Surrogate-model predictions

crystal; functional; remark; work of separation [J m-2]
γ′-Cu₃Al(100) on orthorhombic RuP₂(010); ML-predicted r2SCAN+rVV10; this method failed a lab check: work of separation; 2.47
Fm-3m CaSe(100) on Fm-3m LiF(100); ML-predicted r2SCAN+rVV10; -; 0.39
tetragonal AgYTe₂(001) on cubic Cs₂SnCl₆(100); ML-predicted r2SCAN+rVV10; -; 0.35
cubic ScSe(100) on TaN(10-11) [P-6m2]; ML-predicted r2SCAN+rVV10; -; 2.57
P4132 Mo3Al2C(100) on Cmcm TiSi2(010); ML-predicted r2SCAN+rVV10; -; 4.05
antiperovskite Ti₃AlN(100) on rock-salt CdO(100); ML-predicted r2SCAN+rVV10; this method failed a lab check: work of separation; 2.35
monoclinic Pt₆Si₅(001) on tetragonal Co₂B(110); ML-predicted r2SCAN+rVV10; -; 4.86
fcc Ag(110) on tetragonal SnF₄(001); ML-predicted r2SCAN+rVV10; this method failed a lab check: work of separation; 0.55
hexagonal Nb₂GaC(0001) on rhombohedral HgIn(11-20); ML-predicted r2SCAN+rVV10; -; 2.91
cubic ErSb(100) on SiO₂(001) [I-42d]; ML-predicted r2SCAN+rVV10; this method failed a lab check: work of separation; 1.52
Ta(110)/Sr-terminated orthorhombic perovskite-structured SrHfO₃(010); ML-predicted r2SCAN+rVV10; this method failed a lab check: a work of adhesion's change between two substrates; 1.48
α-Pt₂Si(101) on tetragonal CuAu(110); ML-predicted r2SCAN+rVV10; -; 2.72
orthorhombic Pt₂Ge₃(001) on orthorhombic BaPdS₂(010); ML-predicted r2SCAN+rVV10; this method failed a lab check: work of separation; 1.19
rock-salt ErAs(100) on cubic BaNbO₃(100); ML-predicted r2SCAN+rVV10; -; 2.17
rhombohedral As(0001) on tetragonal ZnF₂(101); ML-predicted r2SCAN+rVV10; this method failed a lab check: work of separation; 0.39
bcc Li(111) on cubic CsAu(110); ML-predicted r2SCAN+rVV10; this method failed a lab check: work of separation; 0.77